Estimates for ideal, clean interfaces

When P-6m2 InSe(0001) on I222 Ag2BaSnS4(010) is calculated with ML-predicted r2SCAN+rVV10, the interface separation energy is 0.22 J/m2.
We ran ML-predicted r2SCAN+rVV10 on Na₂S (110) [Fm3̄m] covered by Ti₃SiC₂ (0001) [P6₃/mmc] (remark: this method failed a lab check: work of separation) and found that its interface separation energy is 1.5 J/m2.
We ran ML-predicted r2SCAN+rVV10 on P-3m1 Ta2C(01-11) on Pbcn Mo2C(101) and found that its interface separation energy is 4.31 J/m2.
We ran ML-predicted r2SCAN+rVV10 on BaF₂ (111) [Fm3̄m] covered by Na (110) [Im3̄m] (remark: this method failed a lab check: work of separation) and found that its interface separation energy is 0.27 J/m2.
When Pb (111) on Li₂O (111) is calculated with ML-predicted r2SCAN+rVV10 (remark: this method failed a lab check: a work of adhesion's change between two substrates), the work of interfacial separation per unit area is 0.35 J/m2.
When TaTe₂ (201̄) [C2/m] covered by Pt (111) [Fm3̄m] is calculated with ML-predicted r2SCAN+rVV10, the interface separation energy is 1.58 J/m2.
When Co(0001) on TiSi2(010) (C49 structure) is calculated with ML-predicted r2SCAN+rVV10 (remark: this method has passed no lab check, and failed one on pairs that react), the work of interfacial separation per unit area is 4.05 J/m2.
When GeS (100) [Pnma] covered by HfO₂ (001) [P4₂/nmc] is calculated with ML-predicted r2SCAN+rVV10, the interface separation energy is 0.37 J/m2.